Lu2Si2O7 [C2/m], Fe on Lu's site / ML-HSE06 (remark: further charges may be stable) / ε(0/1−) − Ev 3.2 eV
Li2Mg2Ga [Cmcm], (001) surface / ML-r²SCAN / surface energy per unit area 0.8 J/m2
SrTe [Fm-3m], (210) surface, from the bulk band edges / ML-HSE06 / ionisation energy 4.9 eV
Sr4PbSe5 [I4/m] / ML-r2SCAN+rVV10 / me* 0.3 mₑ
MgGeO3(110) (C2/c) covered by ErAs(100) (Fm-3m) / ML-r2SCAN+rVV10 with HSE06 band edges (remark: this method failed a lab check; 4f levels left out) / n-type barrier height 0.3 eV
rhombohedral Al3Se4 [#166] / ML-r²SCAN / room-temperature resistivity 53 uOhm cm
orthorhombic Nb3GaN6 [#36], (130) face / ML-r2SCAN+rVV10 / ionisation energy 5.6 eV
I4/mmm Ba2ZrO4(001) on Fm-3m LaN(100) / ML-r2SCAN+rVV10 with HSE06 band edges / valence band offset (Ba2ZrO4 relative to LaN) -2.5 eV
amorphous Sb–Te–Se (24 at.% Sb, 15 at.% Te and 61 at.% Se) / ML-r2SCAN+rVV10 (remark: a learned potential made the glass) / elastic modulus 19 GPa
trigonal BiAl2Rh2 [#156], (0001) face / ML-r2SCAN+rVV10 / work function Φ 4.2 eV
monoclinic GaBaSrGeN [#11] / ML-r²SCAN / me* 0.5 mₑ
BeO(10-10) (P6_3mc) covered by V3Sn(110) (Pm-3n) / ML-r2SCAN+rVV10 with HSE06 band edges (remark: this method failed a lab check) / n-type barrier height 4.5 eV